Ho₈SeS₃O₈ (space group Ima2) by ML-HSE06 => optical dielectric constant 4.84
Ga₂Si₄O₁₂ (space group P-1) by ML-r²SCAN and r²SCAN+rVV10 => optical dielectric constant 2.59
NpNa₄S₅ (space group I4/m) by ML-HSE06 => optical dielectric constant 5.44
ZnCa₃O₄ (space group Cmmm) by ML-r²SCAN0 => optical dielectric constant 3.47
MgLi₂Cl₄ (space group Cmmm) by ML-r2SCAN => ε_elec from r2SCAN 2.73
SrY2F8 (space group C2/m) by ML-r²SCAN0 => optical dielectric constant 2.26
Rh₂SrO₄ (space group Pnma) by ML-r2SCAN => optical dielectric constant 7.95
Sn₂LiKTe₃ (space group P6₃/mmc) by ML-r²SCANh => optical dielectric constant 10.6